Machine-learning estimates, not calculations

According to ML-estimated r2SCAN+rVV10, the Ce(111)/fluorite-type SrF₂(111) interface (remark: this method failed a lab check: a work of adhesion's change between two substrates) has a work of separation of 0.63 J/m².

According to ML-estimated r2SCAN+rVV10, I4/mmm NbGa3(001) on Imma Zn2SnO4(001) [spinel (100)] (remark: this method failed a lab check: work of separation) has a work of separation of 1.54 J/m².

At the ML-estimated r2SCAN+rVV10 level, P3₂21 SiO₂(10-10) deposited on Pcca BiGaO₃(100) shows a work of separation of 2.97 J/m².

According to ML-estimated r2SCAN+rVV10, Fm-3m K₂Se(111) deposited on Cmcm BaPdS₂(110) has a work of separation of 0.45 J/m².

At the ML-estimated r2SCAN+rVV10 level, R-3m MoB2(10-14) on Pmn21 Cu2CdGeS4(010) (remark: this method failed a lab check: work of separation) shows a work of separation of 1.54 J/m².

At the ML-estimated r2SCAN+rVV10 level, I-42d AgGaTe₂(110) deposited on R3m RbIO₃(11-20) shows a work of separation of 0.52 J/m².

At the ML-estimated r2SCAN+rVV10 level, Pm-3m PrMg(110) on F-43m DyNiSb(110) (remark: this method failed a lab check: work of separation) shows a work of separation of 1.97 J/m².

According to ML-estimated r2SCAN+rVV10, I4/mcm Nb₅Ge₃(101) deposited on Pna2₁ MgGeN₂(010) (remark: this method failed a lab check: work of separation) has a work of separation of 2.74 J/m².